Estimated by a model fitted to DFT

estimated HSE06 gives the Mg-on-Hf substitution adjacent to Be on the Hf sublattice in monoclinic HfO2 a complex binding energy, Be_Hf(0) + Mg_Hf(-2) → Be_Hf–Mg_Hf(-2) of 1.07 eV.